Approximate values from a learned model for known or invented materials (not simulated directly)

* Co-Rh-Al compound Co2RhAl3 (space group P4/mmm): ML-r2SCAN Poisson ratio 0.226
* La2SbGe (space group Amm2): ML-r2SCAN Poisson ratio 0.264
* magnesium zirconium oxide MgZr2O5 (space group C2/c): ML-r2SCAN Poisson ratio 0.298
* SbMo3Se3 (space group P6_3/m): ML-r2SCAN Poisson ratio 0.263
* Ti-Zn-Al compound Ti6ZnAl (space group P4/mmm): ML-r2SCAN Poisson ratio 0.258
* ordered Sr0.5Ca0.5Fe2Sb1.5As0.5 (space group Amm2): ML-r2SCAN Poisson ratio 0.271
* thallium magnesium telluride TlMgTe2 (space group I-42d): ML-r2SCAN Poisson ratio 0.398
* rubicline (RbAlSi3O8): ML-r2SCAN Poisson ratio 0.235